Rough figures, taken from calculations and perturbed at random.

The approximate DFT (r2SCAN) functional places the binding energy of the complex (F_O[+1] + V_Zn[−2] → (F_O–V_Zn)[−1], positive means attraction) for a complex of a zinc vacancy and a fluorine-on-oxygen substitution in zinc oxide (ZnO) at about 2.0 eV.
With approximate hybrid DFT (HSE06), the binding energy of the complex (Fermi energy at the valence band edge, positive means attraction) for Sb on Ge's site next to interstitial H in rutile GeO2 (P42/mnm) is about -0.5 eV.
Property: binding energy of the complex (Fermi energy at mid-gap, positive means attraction); system: a complex of a gallium-on-titanium substitution and a gallium-on-titanium substitution in rutile (titanium dioxide) (remark: sensitive to the host's soft mode; Ga_Ti–Ga_Ti can rearrange into a lower defect); approximate hybrid DFT (HSE06) value: 0.21 eV.
Within the approximate hybrid DFT (HSE06) approximation, the binding energy of the complex (In_Si[−1] + Sn_Si[0] → (In_Si–Sn_Si)[−1], positive means attraction) for In on Si's site next to Sn on Si's site in diamond cubic Si (Fd-3m) takes the value 0.21 eV.
In the approximate hybrid DFT (HSE06) description of a vacancy of Al next to interstitial H in θ-Al2O3 (C2/m) (remark: v_Al–H_i(-4) may not be converged; v_Al(-3) may not be converged), the binding energy of the complex (Fermi energy at the conduction band edge, positive means attraction) is -0.87 eV.
